Estimates, from a fitted model

ML-estimated static permittivity:
MgGeAs4In2: 13.5
B4Pt3Se6S6: 10.3
Ti2CaRb2Cl2O11: 10.4
LuCeTaO6: 23.1
TaMnErO6: 22.5
Ca0.2Y0.8VO4: 10.9
Cs3Ta3(BO6)2 (P-62m): 37.3
Ba2HoNb0.2Ta0.8Ce0.018O6.036 (Fm-3m, #225): 35.4